Estimated by a model fitted to DFT

[estimated r2SCAN+rVV10] NbB2(10-11) (P6/mmm) grown on CaTiO3(100) (Pnma) (remark: this method failed a lab check: work of separation): separation work = 1.18 J/m²
[estimated r2SCAN+rVV10] MoN(10-10) (P63mc) grown on TmTl(100) (Pm-3m): separation work = 3.52 J/m²
[estimated r2SCAN+rVV10] OsSb2(010) (Pnnm) grown on K2Te(110) (Fm-3m): separation work = 0.52 J/m²
[estimated r2SCAN+rVV10] Cu3TaSe4(110) (P-43m) grown on SiGe(110) (F-43m): separation work = 1.04 J/m²
[estimated r2SCAN+rVV10] MoSi2(101) (I4/mmm) grown on Ga(111) (Cmce): separation work = 2.37 J/m²
[estimated r2SCAN+rVV10] NbN(100) (Fm-3m) grown on BaSnO3(100) (Pm-3m) (remark: this method failed a lab check: work of separation): separation work = 2.21 J/m²
[estimated r2SCAN+rVV10] AcH2(110) (Fm-3m) grown on InGaAs2(100) (P-4m2) [zincblende (110)] (remark: this method failed a lab check: work of separation): separation work = 1.57 J/m²
[estimated r2SCAN+rVV10] P63/mmc CaIn2P2(10-10) on F-43m CuI(110): separation work = 0.4 J/m²
[estimated r2SCAN+rVV10] InGaO3(0001) (P63/mmc) grown on GeS(100) (Pnma): separation work = 0.29 J/m²
[estimated r2SCAN+rVV10] P42/mnm CoGa3(100) on R-3m Ca2AsI(10-14) (remark: this method failed a lab check: work of separation): separation work = 1.05 J/m²
[estimated r2SCAN+rVV10] Sn(110) (I41/amd) grown on NaI(100) (Fm-3m) (remark: this method failed a lab check: work of separation): separation work = 0.24 J/m²
[estimated r2SCAN+rVV10] P42/mnm MgF2(100) on P-43m Cu3TaS4(110): separation work = 0.43 J/m²
[estimated r2SCAN+rVV10] Mo(100) (Im-3m) grown on HoTe(100) (Fm-3m): separation work = 2.68 J/m²
[estimated r2SCAN+rVV10] CuAu(001) (P4/mmm) grown on MgSb2O6(001) (P42/mnm) (remark: this method failed a lab check: work of separation): separation work = 2.6 J/m²
[estimated r2SCAN+rVV10] PdHg(101) (P4/mmm) grown on BaMoO3(111) (Pm-3m): separation work = 2.31 J/m²
[estimated r2SCAN+rVV10] Co2FeAl(100) (Fm-3m) grown on Cu3Au(110) (Pm-3m): separation work = 3.34 J/m²
[estimated r2SCAN+rVV10] Pm-3m FeNi3(110) on P21 Te2O5(001) (remark: this method failed a lab check: work of separation): separation work = 2.28 J/m²
[estimated r2SCAN+rVV10] Fe2B(001) (I4/mcm) grown on Th(100) (Fm-3m): separation work = 4.43 J/m²
[estimated r2SCAN+rVV10] Al(110) (Fm-3m) grown on Lu(0001) (P63/mmc): separation work = 2.78 J/m²
[estimated r2SCAN+rVV10] Fm-3m Pb(110) on Immm Ti3B4(001): separation work = 2.06 J/m²
[estimated r2SCAN+rVV10] Sr2Ta2O7(010) (Cmcm) grown on ThOTe(001) (P4/nmm): separation work = 0.27 J/m²
[estimated r2SCAN+rVV10] NbP(001) (I41md) grown on TiAl3(001) (I4/mmm): separation work = 4 J/m²
[estimated r2SCAN+rVV10] Ni(111)/ZrO2(−111) (baddeleyite type) (remark: this method failed a lab check: a work of adhesion's change between two substrates): ideal work of separation (W_sep) = 1.47 J/m²
[estimated r2SCAN+rVV10] Mg(0001) (P63/mmc) grown on InVO4(010) (Cmcm) (remark: this method failed a lab check: work of separation): separation work = 1.99 J/m²